Machine-learning estimates, not calculations

Formula; Space group; Case; Functional; Result
diamond-cubic Ge; Fd-3m; single Ga atom replacing Ge next to substitutional Sb on the Ge site; ML-predicted HSE06; binding energy for all-neutral constituents 1.19 eV
α-Al2O3; -; Fe on Al's site next to Ti on Al's site; ML-estimated HSE06; binding energy of the complex formed via Fe_Al(+1) + Ti_Al(+1) → Fe_Al–Ti_Al(+2) -0.31 eV
In0.5Ga0.5As, with In and Ga in alternate (001) planes (the real alloy is mostly random); -; F at an As site next to Sr at an In site; ML-estimated HSE06; binding energy of the +1 complex 1.54 eV
alpha-SnO; P4/nmm; substitutional Mg on the Sn site and Na at an interstitial site side by side; ML-estimated HSE06; binding energy (positive if they attract) (Mg_Sn(-2) + Na_i(+1) → Mg_Sn–Na_i(-1)) 0.67 eV
4H-SiC; -; nearest-neighbor pair of substitutional Pt on the C sublattice and Mg substituting for Si; ML-HSE06; binding energy (attraction positive) for Mg_Si(+1) + Pt_C(+2) → Mg_Si–Pt_C(+3) 3.14 eV
rutile TiO2; P42/mnm; Te in place of one O atom paired with a Li interstitial; estimated HSE06; binding energy (positive if they attract) (between neutral defects) 0.1 eV
zinc-blende InP; -; Lu on In's site next to Na on In's site; ML-HSE06; binding energy for all-neutral constituents 0.13 eV
B3 AlAs; -; single Cu interstitial and the N interstitial side by side; surrogate HSE06; binding energy for all-neutral constituents 2.19 eV
monoclinic ZrO2; -; V_Zr-Be_i pair; ML-predicted HSE06; neutral-state association energy 7.64 eV
hexagonal La2O3; -; O_La-Ti_La pair; ML-estimated HSE06; pair binding energy at total charge +4 0.54 eV
zinc-blende GaAs; F-43m; C_As-Ga_As complex; ML-HSE06; binding energy when E_F lies at the conduction band's bottom -0.47 eV
cubic Sc2O3; Ia-3; substitutional La on the Sc site paired with the La_Sc substitutional defect at nearest-neighbour distance; ML-predicted HSE06; binding energy (positive if they attract) (between neutral defects) 0.09 eV
fluorite CeO2; -; extra, interstitial chlorine atom next to a potassium interstitial; ML-predicted HSE06; binding energy associated with Cl_i(-1) + K_i(+1) → Cl_i–K_i(0) 0.49 eV
monoclinic HfO2; P21/c; nearest-neighbour pair of one Be atom in an interstitial position and one O atom in an interstitial position; ML-estimated HSE06; binding energy in the neutral charge state 5.38 eV
quartz (SiO2); P3221; vacant Si site paired with Ca occupying one Si site at nearest-neighbour distance; surrogate HSE06; binding energy of the complex formed via Ca_Si(-2) + v_Si(0) → Ca_Si–v_Si(-2) 2.96 eV
cubic Y2O3; Ia-3; K on Y's site next to interstitial Fe; ML-predicted HSE06; complex binding energy for total charge +2 1.62 eV